Learned estimates of DFT results for known or invented materials (not simulated directly).

1. amorphous Si0.55In0.45O0.833N0.628: ML-r2SCAN+rVV10 (remark: a learned potential made the glass) density 4.71 g/cm³
2. Be3Zn6BS6NO3 in R3m: ML-DFT-r2SCAN m_h* 0.91 m₀
3. Ac2SnS(310) surface in C2/c: ML-DFT-r2SCAN workfunction 3.18 eV
4. Rb5Cu3O2 in Pbam: ML-r2SCAN+rVV10 m_h* 6.1 m₀